Estimated by a model fitted to DFT

ScNi₂(111) on top of hexagonal Co(101̄1) | ML-estimated r2SCAN+rVV10 | W_sep 4.06 J/m^2
NiSi₂(111) on top of SiC₂N₄(110) | ML-estimated r2SCAN+rVV10 (remark: this method failed a lab check: work of separation) | W_sep 0.58 J/m^2
CaAg(010) on top of Th₂N₂Te(103) | ML-estimated r2SCAN+rVV10 (remark: this method failed a lab check: work of separation) | W_sep 1.07 J/m^2
Ag(110) on top of RbLuO₂(101̄4) | ML-estimated r2SCAN+rVV10 (remark: this method failed a lab check: work of separation) | W_sep 0.63 J/m^2
MgIn₂S₄(100) on top of AlP(100) | ML-estimated r2SCAN+rVV10 | W_sep 2.2 J/m^2
Sc₂C(101̄0) on top of LaTaO₄(001) | ML-estimated r2SCAN+rVV10 (remark: this method failed a lab check: work of separation) | W_sep 2.44 J/m^2
Ni₅Ge₃(100) on top of cubic C(110) | ML-estimated r2SCAN+rVV10 (remark: this method failed a lab check: work of separation) | W_sep 3.79 J/m^2
NbIr(110) on top of PdGe(101) | ML-estimated r2SCAN+rVV10 | W_sep 3.52 J/m^2
P63/mmc Mg(10-11) on P42/mnm MgF2(100) | ML-estimated r2SCAN+rVV10 (remark: this method failed a lab check: work of separation) | W_sep 0.54 J/m^2
Mo₂N(001) on top of ZrB₂(101̄1) | ML-estimated r2SCAN+rVV10 | W_sep 3.76 J/m^2
B₆O(0001) on top of RuAl₂(001) | ML-estimated r2SCAN+rVV10 | W_sep 3.48 J/m^2
TaIr₃(111) on top of La₄Ti₃O₁₂(0001) | ML-estimated r2SCAN+rVV10 (remark: this method failed a lab check: work of separation) | W_sep 1.83 J/m^2
Fm-3m Rh(100) on P21/c MoO2(100) | ML-estimated r2SCAN+rVV10 | W_sep 2.17 J/m^2
W₂B(101) on top of Ti(101̄1) | ML-estimated r2SCAN+rVV10 | W_sep 5.68 J/m^2
Fe(100) on top of RbTbSe₂(101̄4) | ML-estimated r2SCAN+rVV10 (remark: this method failed a lab check: work of separation) | W_sep 1.08 J/m^2
ZrRh₃(111) on top of ilmenite-type CaSnO₃(0001) | ML-estimated r2SCAN+rVV10 (remark: this method failed a lab check: work of separation) | W_sep 1.32 J/m^2
CsBr(100) on top of HfPdSn(100) | ML-estimated r2SCAN+rVV10 | W_sep 0.78 J/m^2
P63/mmc Mo2GaC(10-12) on P-421m AgYTe2(100) | ML-estimated r2SCAN+rVV10 (remark: this method failed a lab check: work of separation) | W_sep 1.09 J/m^2
Cu₂SnS₃(010) on top of Ge(110) | ML-estimated r2SCAN+rVV10 | W_sep 1.81 J/m^2
P-31m Ta2N(0001) on P-3m1 MgCl2(0001) | ML-estimated r2SCAN+rVV10 (remark: this method failed a lab check: work of separation) | W_sep 0.16 J/m^2
P-6m2 NbN(10-10) on R-3m MoB2(01-12) | ML-estimated r2SCAN+rVV10 | W_sep 2.67 J/m^2
Au(100) on top of PdCu₃(100) | ML-estimated r2SCAN+rVV10 | W_sep 3.19 J/m^2
Cmcm TaB(001) on Fm-3m HfC(100) | ML-estimated r2SCAN+rVV10 | W_sep 3.01 J/m^2
Cu₃Sn(100) on top of NbTe₂(201̄) | ML-estimated r2SCAN+rVV10 | W_sep 0.87 J/m^2
W₂C(101) on top of NiSb(0001) | ML-estimated r2SCAN+rVV10 | W_sep 4.21 J/m^2
interface between La(001) and TiSi-terminated Ti₅Si₃(101̄1) | ML-estimated r2SCAN+rVV10 (remark: this method has passed no lab check, and failed one on pairs that react) | W_sep 2.62 J/m^2
SrSn(001) on top of PtCoO₂(0001) | ML-estimated r2SCAN+rVV10 | W_sep 3.37 J/m^2
Ag(110) on top of MgAg(111) | ML-estimated r2SCAN+rVV10 | W_sep 2.33 J/m^2
YPt₃(110) on top of Ni(100) | ML-estimated r2SCAN+rVV10 | W_sep 4.03 J/m^2
I-4 Zr3Te(110) on Pm-3m ScPd3(100) | ML-estimated r2SCAN+rVV10 | W_sep 4.34 J/m^2
TaSe₃(001) on top of LiI(110) | ML-estimated r2SCAN+rVV10 (remark: this method failed a lab check: work of separation) | W_sep 0.25 J/m^2
LaCu₂(101̄1) on top of CaS(100) | ML-estimated r2SCAN+rVV10 (remark: this method failed a lab check: work of separation) | W_sep 0.93 J/m^2